Wherever a method is named below, the value is a machine-learned estimate of what it would give, not a calculation or measurement. Some random noise has been added.

Modelling the Pt(111)/CuAl2-structured Ni2B(101) stack with C at 9.4 atoms per nm² between the layers (remark: this method has passed no lab check, and failed one on pairs that react) with estimated r²SCAN+rVV10, one finds that the relaxed work of separation (impurity left on the energetically preferred surface) is 3.0 J/m².
Density functional theory with estimated DFT-r2SCAN puts the interface segregation energy (referenced to the dopant inside the semiconductor, negative if the best interface site attracts it) for an interface between VN (rock salt) and Si(111) containing Pt at an interstitial site (remark: an idealized interface) at -0.4 eV.
The estimated DFT-HSE06 result for the binding energy (positive if they attract) (between neutral defects) of Cd on Ge's site next to P on Ge's site in diamond-cubic Ge (Fd-3m) is 1.69 eV.
The value we adopt for the estimated r²SCAN+rVV10 work of separation (relaxed, with the impurity staying on whichever surface gives the lower energy) of anti-CdI2-structured Ta2C(01-11) covered first with 7.2 atoms/nm² of Cl and then with Y(0001) (remark: this method has passed no lab check, and failed one on pairs that react) is 0.8 J/m².
Checked the estimated DFT-HSE06 association energy for neutral pair from neutral constituents (energy cost of separating the pair) for Sc on Ga's site next to interstitial Pt in InGaZnO4 (P2/m, an ordered alloy) and got 0.53 eV.
The predicted impurity-modified work of separation for the interface between Pt(111) and B-type pentoxide-structured Nb2O5(111) containing 12.9 atoms of H per square nanometre (remark: this method failed a lab check: a work of adhesion's change between two substrates), using estimated r²SCAN+rVV10, is 0.5 J/m².
As for the Cr interstitial placed at the Ga (α-gallium)-on-Si(110) interface (remark: an idealized interface), the best-site segregation energy with estimated DFT-r2SCAN comes out at -1.68 eV.
With estimated DFT-r2SCAN, the bulk-to-interface segregation energy for S at a site normally held by Si at an interface site in the Ir (fcc)/Si(110) stack (remark: an idealized interface) is -2.1 eV.
Method: estimated DFT-HSE06; property: interstitial binding energy (relative to the existing neutral cluster and a distant neutral interstitial, positive if bound); structure: interstitial Ti held at a vacancy with two Al on neighbouring lattice sites in silicon; value: 1.8 eV.
The interfacial work of separation for Pt(001) in contact with zircon-structured HfSiO4(100) across an interface containing 0.20 ML of S (remark: this method failed a lab check: a work of adhesion's change between two substrates), according to estimated r²SCAN+rVV10, is 0.63 J/m².
Result for an overlayer of Ag(001) on ζ-Fe2N-structured V2C(110) with H impurities at 1.2e15 cm⁻² at the buried interface (remark: not checked against measurements), estimated DFT-r2SCAN level, relaxed work of separation (cost per unit area of detaching the film, with the impurity on the more favourable face): about 1.15 J/m².
The estimated DFT-r2SCAN number for the relaxed separation work of the Cu(111)/MnP-structured NiGe(210) interface with Zr at a coverage of 1/3 ML (remark: not checked against measurements) is 2.14 J/m².
[estimated DFT-HSE06] The interstitial binding energy (relative to the existing neutral cluster and a distant neutral interstitial, positive if bound) for a cluster of two Zn substituted next to a vacancy in diamond-cubic Ge (Fd-3m) with the Ru interstitial attached is about 2.44 eV.
We report the estimated DFT-HSE06 neutral-interstitial binding energy for the B_i defect held at a complex of one vacancy and one Se on adjoining lattice sites in silicon-I as about 5.9 eV.
Estimated DFT-HSE06 | a vacancy decorated with one Zn and one Bi on adjacent substitutional sites in Si (remark: all defects neutral) | cumulative binding energy | 4.20 eV
For the interfacial work of separation of CrB-structured VB(101) covered first with 4.4 Ti atoms per square nanometre and then with TiN(001) (remark: not checked against measurements), estimated DFT-r2SCAN yields 2.63 J/m².
What does estimated DFT-HSE06 give for the pairing energy (energy cost of separating the pair) for neutral defects of the Hf_i–Na_i pair in wurtzite zinc monoxide (P63mc, No. 186)? about 0.79 eV.
